formula	space group	case	functional	remark	result
I4/mmm Mn2Au(001) on Pnma PbCl2(100), fit 3	-	-	ML-r²SCAN+rVV10	this method failed a lab check	ideal work of separation (W_sep) 0.94 J m⁻²
Hf27 La1 N54 Zr26	P-1, no. 2	-	ML-r2SCAN meta-GGA	-	estimated bandgap 0.00 eV
Al0.6875Ga0.3125As0.4375P0.5625/GaAs0.4375P0.5625 on AlAs0.3125P0.6875(001)	-	-	ML-HSE06 + spin-orbit coupling	this method failed a lab check	valence-band offset (first layer minus the second layer) -0.40 eV
Au(001)/Sn-ended CaSnO3(010) (orthorhombic perovskite type)	-	-	ML-r²SCAN+rVV10	this method failed a lab check	separation work 1.25 J m⁻²
Ag5 Ca6 Si1	Cmmm, no. 65	-	ML-r2SCAN meta-GGA	-	formation energy from the elements -0.30 eV per atom
Pd1 S1 Te1(100) slab	P2_13, no. 198	-	ML-r2SCAN meta-GGA	-	electron work function 4.84 eV
a-Si0.8P0.2O2.1/InGaAs2 gate stack	-	-	ML-r²SCAN with hybrid band edges	a learned potential made the glass; this method failed a lab check	CBO (insulator minus the semiconductor) 4.63 eV
AlAs(001) covered by Ni2In3	-	-	ML-r²SCAN with HSE06 band edges	this method failed a lab check	n-type Schottky barrier height 0.96 eV
Zr2MoPd	P4/mmm	-	ML-r2SCAN meta-GGA	-	shear elastic modulus 44.1 GPa
As4 Cu3 Pd1 Sr2	P-4m2, no. 115	-	ML-r2SCAN meta-GGA	-	ωp 4.13 eV
BiOF (bismuthyl fluoride)	R-3m, no. 166	(0001) facet, from the bulk band edges	ML-HSE06 hybrid DFT	-	ionization potential (IP) 7.27 eV
1L SnO/1T-TaS2 interface	-	-	ML-r²SCAN+rVV10 with HSE06 band edges	this method failed a lab check	n-type Schottky barrier height 2.81 eV
Cd2SeTe(001) covered by Ti3Ir	-	-	ML-r²SCAN with HSE06 band edges	this method failed a lab check	n-type Schottky barrier height -0.03 eV
Cu3 Ge1 La1	Cmcm, no. 63	-	ML-r2SCAN meta-GGA	-	estimated bandgap 0.00 eV
RbDyP2O7	P1	-	ML-HSE06 hybrid DFT	-	electronic dielectric constant 2.47
R-3m AgInO2(01-12) on R-3c InF3(0001)	-	-	ML-r²SCAN+rVV10 with HSE06 band edges	-	valence-band offset (film minus the substrate) 3.96 eV